Machine-learning estimates, not calculations

{"formula": "wurtzite GaN", "case": "nearest-neighbour configuration of a single S atom replacing N and the Li interstitial", "xc": "surrogate HSE06", "defect-pair binding energy for S_N(+1) + Li_i(+1) → S_N–Li_i(+2) [eV]": -0.42}
{"formula": "β-Ga2O3", "case": "Li_Ga-P_O pair", "xc": "ML-estimated HSE06", "binding energy of the neutral pair [eV]": 3.64}
{"formula": "Si3N4", "sg": "P63/m", "case": "diffusing Pt interstitials [+2], β-phase", "xc": "ML-estimated r2SCAN", "hopping barrier for long-range diffusion [eV]": 0.68}
{"formula": "hexagonal La2O3", "case": "S on O's site next to a vacancy of La", "xc": "ML-HSE06", "fixed-charge binding energy for S_O(+4) + v_La(-1) → S_O–v_La(+3) [eV]": 5.68}
{"formula": "monoclinic ZrO2", "sg": "P21/c", "case": "Sn substituting for Zr paired with the I-on-O substitution at nearest-neighbour distance", "xc": "ML-HSE06", "remark": "shallow levels aren't counted", "ε(+1/-1) referenced to the valence band edge [eV]": 3.97}
{"formula": "silicon", "case": "Fe interstitial immediately neighbouring Bi substituting for Si", "xc": "ML-HSE06", "remark": "shallow levels aren't counted", "transition level above valence band (+1/0) [eV]": 1.05}
{"formula": "BN", "sg": "F-43m", "case": "interstitially diffusing Ge carrying total charge +2, zinc-blende", "xc": "estimated HSE06", "migration energy [eV]": 2.77}
{"formula": "zinc-blende InP", "case": "first-neighbour pair formed by the W_In substitutional defect and the P_In substitutional defect", "xc": "ML-estimated HSE06", "pair binding energy (P_In(0) + W_In(+1) → P_In–W_In(+1)) [eV]": 0.64}
{"formula": "w-AlN", "case": "Al on N's site next to B on Al's site", "xc": "ML-predicted HSE06", "remark": "shallow levels aren't counted", "transition level above valence band (+2/+1) [eV]": 3.01}
{"formula": "SnO2", "case": "mobile interstitial Cu with charge +3, rutile", "xc": "ML-predicted r2SCAN", "long-range migration barrier [eV]": 0.54}
{"formula": "monoclinic HfO2", "sg": "P21/c", "case": "nearest-neighbor pair of a Li atom at an interstitial site and W on the Hf site", "xc": "ML-estimated HSE06", "association energy for W_Hf(-1) + Li_i(-1) → W_Hf–Li_i(-2) [eV]": 1.1}
{"formula": "tetragonal SrTiO3", "sg": "I4/mcm", "case": "B_Ti substitutional defect next to C occupying one O site", "xc": "ML-estimated HSE06", "binding energy (positive if they attract) (B_Ti(-1) + C_O(+4) → B_Ti–C_O(+3)) [eV]": 2.17}
{"formula": "cubic Y2O3", "case": "Cl atom at an interstitial site next to an extra, interstitial O atom", "xc": "estimated HSE06", "charge-conserving binding energy for Cl_i(-1) + O_i(-2) → Cl_i–O_i(-3) [eV]": -0.16}
{"formula": "2H-WSe2", "sg": "P63/mmc", "case": "Na substituting for W next to a Na_W substitution", "xc": "ML-predicted HSE06", "remark": "shallow levels aren't counted", "transition level above valence band (-1/-2) [eV]": 0.64}
{"formula": "zinc-blende ZnS", "case": "complex of a phosphorus atom occupying a zinc site and the zinc vacancy", "xc": "ML-HSE06", "remark": "shallow levels aren't counted", "-2/-3 level, VBM-referenced [eV]": 3.2}
{"formula": "zircon, ZrSiO4", "case": "substitutional N on the O site immediately neighbouring Mg on the Si sublattice", "xc": "surrogate HSE06", "remark": "shallow levels aren't counted", "position of the +1/0 level above the VBM [eV]": 2.16}